At the ML-r2SCAN+rVV10 level, Ba5OTe4 (I4) shows an electron density-of-states effective mass of 0.8 m₀.